Neural-network predictions:

crystal	symmetry	case	method	remark	result
SnSb2Te4	R-3m, No. 166	Li on the Te site	ML-r²SCAN with HSE06 band edges	further charges may be stable	(0/-) level relative to the valence band maximum 0.0 eV
Si24H22O12P4Tl2	P-1, No. 2	-	ML-r²SCAN+rVV10	-	effective mass of a hole (m*_h) 3 mₑ
Sn6Ge4Pd40Se5	Cmmm, No. 65	-	ML-r²SCAN	-	predicted E_gap 0.0 eV
AgIn3Sc8MgCa	P-4m2, No. 115	-	ML-r²SCAN	-	predicted E_gap 0.0 eV
ZnHf3O	Cmcm, No. 63	-	ML-r²SCAN	-	predicted E_gap 0.0 eV
Co3AlAs2P5O22	R3, No. 146	-	ML-r²SCAN+U	without LO-TO splitting	ω_max(Γ) 1247 cm-1
CaMg2N2 (0001)/ZnP2 (001) junction, lattice match 2	-	-	ML-r²SCAN+rVV10	this method failed a lab check	work of interfacial separation 0.9 J/m^2
In0.3125Ga0.6875As0.1875Sb0.8125/In0.875Al0.125As on Zn0.625Cd0.375Se(001)	-	-	ML-HSE06+SOC	this method failed a lab check	valence band offset of In0.3125Ga0.6875As0.1875Sb0.8125 with respect to In0.875Al0.125As 0.8 eV
In5YSi	P4/mmm, No. 123	-	ML-r²SCAN	-	predicted E_gap 0.0 eV
Al0.88P0.12O1.62 glass	-	-	ML-r²SCAN with HSE06's shift	a learned potential made the glass; this method failed a lab check	predicted optical band gap E_g from the Tauc plot 5.9 eV
Si0.56Sc0.24Ti0.2O1.88 glass	-	-	ML-r²SCAN	a learned potential made the glass	energy of formation (E_form) -3.1 eV per atom
GaP0.125As0.875–Ga0.125Al0.875As heterointerface grown on GaAs(001)	-	-	ML-HSE06+SOC	this method failed a lab check	conduction band offset of Al0.875Ga0.125As with respect to GaAs0.875P0.125 0.1 eV
Ni4B3/CdZnTe2 (001) interface	-	-	ML-r²SCAN with HSE06 band edges	this method failed a lab check	electron injection barrier 0.7 eV
CaZr0.75Hf0.25O3/CaSnO3 on KTa0.5Sb0.5O3(001)	-	-	an ML model of a dielectric-dependent hybrid+SOC	this method failed a lab check	valence band offset of CaZr0.75Hf0.25O3 with respect to CaSnO3 0.4 eV
HfSi2	P6222, No. 180	Si interstitial migration, path: the easiest	ML-r²SCAN on a learned potential's paths	-	diffusion barrier 0.3 eV
amorphous SiO2/HfO2 interface modified by an oxide layer of 75 at.% Ta and 25 at.% Ho on a cation basis	-	-	ML-r²SCAN	a learned potential made the glass; this method failed a lab check; the HfO2 is largely crystalline	V_t shift -0.13 V
Cr5Y12Ge3P13(010)	Pm, No. 6	-	ML-r²SCAN	-	workfunction 3.7 eV
Rb2SrSe2O6	R-3m, No. 166	-	ML-HSE	-	predicted E_gap 5.9 eV
Si0.69Bi0.17Pb0.14O1.775 glass	-	-	ML-r²SCAN+rVV10	a learned potential made the glass	formation energy relative to the pure elements -2.6 eV per atom
Sn (101)/TiF4 (001) [I4/mmm] junction	-	-	ML-r²SCAN+rVV10	this method failed a lab check	work of interfacial separation 0.4 J/m^2
MgZn2S3	Imm2	(010) surface	ML-r²SCAN+rVV10	-	ionization potential 6.6 eV
Ge0.26Si0.26Te0.39S0.09 glass	-	-	ML-r²SCAN+D3	a learned potential made the glass	energy of formation (E_form) 0.0 eV per atom
Sr2Ge (100)/InSb (110) junction	-	-	ML-r²SCAN+rVV10	this method failed a lab check	work of interfacial separation 1.1 J/m^2
MgIn2S4 (100)/InGaAs2 (112) [zincblende (110)] junction	-	-	ML-r²SCAN+rVV10	this method failed a lab check	work of interfacial separation 1.0 J/m^2